ML-estimated elastic constant c44 (Ir$_{1.08}$Ti$_{0.8}$Si$_{0.2}$): 115 gigapascals